Surrogate-model predictions

Task: estimate the ML-estimated HSE result for the F–Ti complex (FAs–TiAl) in zinc-blende aluminium arsenide.
Answer: E_bind for neutral defects (energy released on pairing) 0.86 eV

Task: estimate the surrogate HSE result for the W–vacancy complex (WIn–VIn) in CuAu-I ordered In0.5Ga0.5As (an ordered alloy).
Answer: E_bind for (W_In-V_In)⁻ from W_In⁺ + V_In²⁻ (energy released on pairing) 1.05 eV

Q: What does ML-predicted HSE give for the As–La complex (AsGa–LaGa) in zinc-blende gallium monoarsenide in F-43m, no. 216?
A: The E_bind for (As_Ga-La_Ga)⁺ from As_Ga⁺ + La_Ga⁰ (energy released on pairing) is 0.17 eV.

Task: estimate the ML-estimated HSE result for the As–H complex (As_O–H_i) in rutile titanium(IV) oxide in P4_2/mnm, no. 136.
Answer: E_bind for (As_O-H_i)²⁺ from As_O⁺ + H_i⁺ (energy released on pairing) 0.34 eV

Task: estimate the ML-HSE result for F on O's site next to interstitial Li in tetragonal SrTiO3 in I4/mcm.
Answer: E_bind for neutral defects (energy released on pairing) -0.13 eV

Q: What does ML-predicted HSE give for the Ga–Cr complex (Ga_La–Cr_i) in hexagonal lanthanum(III) oxide in P-3m1, no. 164?
A: The E_bind for (Ga_La-Cr_i)²⁺ from Ga_La⁰ + Cr_i²⁺ (energy released on pairing) is 0.92 eV.

Task: estimate the estimated HSE result for the Ge–Mn complex (GeGa–MnGa) in hexagonal gallium mononitride.
Answer: E_bind for neutral defects (energy released on pairing) 2.12 eV

Task: estimate the ML-estimated HSE result for the Sc–vacancy complex (ScW–VW) in 2H-tungsten(IV) sulfide.
Answer: E_bind for (Sc_W-V_W)³⁻ from Sc_W²⁻ + V_W⁻ (energy released on pairing) 0.29 eV

Task: estimate the ML-predicted HSE result for C on O's site next to La on Y's site in cubic Y2O3 in Ia-3.
Answer: E_bind for (C_O-La_Y)⁻ from C_O⁻ + La_Y⁰ (energy released on pairing) 0.2 eV

Q: What does ML-estimated HSE give for the P–N complex (P_Ge–N_i) in diamond-cubic germanium in Fd-3m, no. 227?
A: The E_bind for (P_Ge-N_i)⁰ from P_Ge⁺ + N_i⁻ (energy released on pairing) is 0.91 eV.

Q: What does estimated HSE give for a complex of a Ga atom occupying an Al lattice site and vanadium in an interstitial position in alpha-aluminium oxide?
A: The E_bind for (Ga_Al-vanadium_i)⁰ from Ga_Al⁰ + vanadium_i⁰ (energy released on pairing) is 0.76 eV.

Q: What does ML-predicted HSE give for the Al–As complex (AlCu–AsCu) in cuprite (dicopper oxide)?
A: The E_bind for (Al_Cu-As_Cu)²⁺ from Al_Cu⁺ + As_Cu⁺ (energy released on pairing) is 0.17 eV.

Task: estimate the ML-estimated HSE result for P on Si's site next to interstitial Ni in 4H-SiC in P63mc.
Answer: E_bind for (P_Si-Ni_i)⁺ from P_Si⁺ + Ni_i⁰ (energy released on pairing) 0.13 eV

Q: What does ML-predicted HSE give for the Ga–C complex (Ga_P–C_i) in zinc-blende indium monophosphide?
A: The E_bind for p-type limit, EF = Ev (energy released on pairing) is 0.53 eV.

Q: What does ML-HSE give for Sc on Hf's site next to Ta on Hf's site in monoclinic HfO2 in P21/c?
A: The E_bind for (Sc_Hf-Ta_Hf)²⁻ from Sc_Hf⁻ + Ta_Hf⁻ (energy released on pairing) is -0.15 eV.

Task: estimate the ML-predicted HSE result for the Be–Cl complex (Be_Ge–Cl_i) in rutile germanium oxide.
Answer: E_bind for (Be_Ge-Cl_i)⁻ from Be_Ge²⁻ + Cl_i⁺ (energy released on pairing) 2.17 eV

Q: What does surrogate HSE give for the B–Na complex (B_Si–Na_i) in sinoite (disilicon dinitride oxide)?
A: The E_bind for (B_Si-Na_i)⁺ from B_Si⁰ + Na_i⁺ (energy released on pairing) is 0.58 eV.

Q: What does ML-HSE give for the Ga–Ge complex (GaZn–GeZn) in zinc-blende ZnS in F-43m, no. 216?
A: The E_bind for (Ga_Zn-Ge_Zn)³⁺ from Ga_Zn⁺ + Ge_Zn²⁺ (energy released on pairing) is -0.71 eV.

Task: estimate the surrogate HSE result for the vacancy–Na complex (V_C–Na_i) in diamond (carbon).
Answer: E_bind for n-type limit, EF = Ec (energy released on pairing) 6.68 eV

Q: What does ML-predicted HSE give for the Te–Li complex (Te_Si–Li_i) in diamond cubic elemental silicon in Fd-3m, no. 227?
A: The E_bind for (Te_Si-Li_i)⁺ from Te_Si⁰ + Li_i⁺ (energy released on pairing) is 0.43 eV.

Q: What does ML-estimated HSE give for the C–Se complex (CO–SeO) in alpha-quartz silicon(IV) oxide in P3_221, no. 154?
A: The E_bind for neutral defects (energy released on pairing) is 1.01 eV.

Q: What does ML-estimated HSE give for the La–Cu complex (La_Sn–Cu_i) in tetragonal tin(II) oxide?
A: The E_bind for n-type limit, EF = Ec (energy released on pairing) is 0.48 eV.

Q: What does ML-estimated HSE give for the Sn–vacancy complex (SnHf–VSi) in zircon-type hafnium(IV) silicate?
A: The E_bind for (Sn_Hf-V_Si)⁺ from Sn_Hf⁺ + V_Si⁰ (energy released on pairing) is 0.83 eV.

Q: What does ML-predicted HSE give for Al on Sc's site next to C on O's site in cubic Sc2O3 in Ia-3?
A: The E_bind for n-type limit, EF = Ec (energy released on pairing) is 0.37 eV.

Task: estimate the ML-estimated HSE result for the Zr–Co complex (Zr_In–Co_i) in cubic indium sesquioxide.
Answer: E_bind for (Zr_In-Co_i)³⁺ from Zr_In⁺ + Co_i²⁺ (energy released on pairing) -0.81 eV

Q: What does ML-predicted HSE give for the Fe–Fe complex (FeGa–FeGa) in β-gallia?
A: The E_bind for (Fe_Ga-Fe_Ga)⁻ from Fe_Ga⁻ + Fe_Ga⁰ (energy released on pairing) is 0.06 eV.

Task: estimate the ML-HSE result for the Ge–Sr complex (GeW–SrW) in 2H-tungsten(IV) selenide.
Answer: E_bind for neutral defects (energy released on pairing) 0.84 eV

Task: estimate the estimated HSE result for the N–O complex (N_Si–O_i) in zinc-blende Si0.5Ge0.5 in F-43m, no. 216 (an ordered alloy).
Answer: E_bind for (N_Si-O_i)⁻ from N_Si⁻ + O_i⁰ (energy released on pairing) 0.79 eV

Task: estimate the surrogate HSE result for the P–S complex (PTe–STe) in zinc-blende cadmium(II) telluride.
Answer: E_bind for (P_Te-S_Te)⁺ from P_Te⁺ + S_Te⁰ (energy released on pairing) 0.2 eV

Task: estimate the ML-HSE result for the La–Y complex (LaB–YB) in boron nitride (BN) in F-43m, no. 216.
Answer: E_bind for (La_B-Y_B)⁺ from La_B⁺ + Y_B⁰ (energy released on pairing) 0.9 eV

Task: estimate the surrogate HSE result for Fe on Al's site next to Zn on Al's site in wurtzite AlN in P63mc.
Answer: E_bind for (Fe_Al-Zn_Al)⁻ from Fe_Al⁰ + Zn_Al⁻ (energy released on pairing) 0.09 eV

Task: estimate the surrogate HSE result for Ca on La's site next to Mn on Al's site in rhombohedral LaAlO3 in R-3c.
Answer: E_bind for (Ca_La-Mn_Al)⁰ from Ca_La⁻ + Mn_Al⁺ (energy released on pairing) 0.3 eV